Compound	Method	Remark	Result
Fm-3m NaBr(100) on Pna21 MgGeN2(010)	ML-r²SCAN+rVV10	this method failed a lab check	work of separation 0.62 J m-2
BiAl0.25Sc0.75O3/LaGa0.25Sc0.75O3 heterostructure, (001) orientation, at the in-plane lattice constant of KNbO3	an ML model of a dielectric-dependent hybrid + SOC	this method failed a lab check	conduction band offset ΔE_c (positive if lower in BiAl0.25Sc0.75O3) 2.10 eV
orthorhombic SrCaSi(100)/orthorhombic LaAsTe(001) interface	ML-r²SCAN+rVV10 with HSE06 band edges	-	valence band offset ΔE_v (positive if lower in LaAsTe) 0.23 eV
MoB on BAs(110)	ML-DFT-r2SCAN	-	interface energy 2.12 J m-2